Machine-learning estimates (not calculations).

When rhombohedral Er₂CuAl₃ intermetallic (space group R3̄m) is calculated with ML-r2SCAN, the unscreened plasma frequency is 4.66 eV.
When Ni replacing Mg in cubic magnesium rhodium selenide MgRh₂Se₄ (space group Fd3̄m) (defect formation energy minimized over growth conditions) is calculated with ML-r2SCAN with HSE06 band edges (remark: further charges may be stable), the energy of defect formation with the Fermi level at the gap centre is 0.28 eV.